{"formula": "Nb2V2Zn8Ag2Pd7", "sg": "R3m", "xc": "ML-r2SCAN meta-GGA", "states at Fermi level [per eV per atom]": 0.422}
{"formula": "HfPt2Si", "sg": "Cmcm, #63", "xc": "ML-r2SCAN meta-GGA", "states at Fermi level [per eV per atom]": 0.327}
{"formula": "Ga2S3Sb", "sg": "Immm, #71", "xc": "ML-r2SCAN+rVV10", "states at Fermi level [per eV per atom]": 0.243}
{"formula": "Zr3Al", "sg": "P4mm", "xc": "ML-r2SCAN meta-GGA", "states at Fermi level [per eV per atom]": 0.80}
{"formula": "BBeBr3Sr4Zn3", "sg": "Pmmm, #47", "xc": "ML-r2SCAN meta-GGA", "states at Fermi level [per eV per atom]": 0.272}
{"formula": "EuZrCr3As5", "sg": "R3m", "xc": "ML-r2SCAN meta-GGA", "states at Fermi level [per eV per atom]": 0.374}
{"formula": "Y7Mg3In6Cu5Ni3", "sg": "P2/m", "xc": "ML-r2SCAN meta-GGA", "states at Fermi level [per eV per atom]": 0.524}
{"formula": "C2Ru2Ti", "sg": "C2/c, #15", "xc": "ML-r2SCAN+rVV10", "states at Fermi level [per eV per atom]": 0.461}